TiO2(100) (P42/mnm)/SiO2(110) (I-42d) heterointerface; ML-r2SCAN+rVV10 with HSE06 band edges; valence offset (film less substrate) 1.36 eV
I41/amd TbPO4(100) on F-43m TiCoSb(110); ML-r2SCAN+rVV10 with HSE06 band edges (remark: 4f levels left out); valence offset (film less substrate) -4.25 eV